Machine-learning estimates, not calculations

surrogate r2SCAN+rVV10 run on CsCl-type SmRh(111)/orthorhombic CaTi2O4(001) finished: interface separation energy = 2.41 J/m2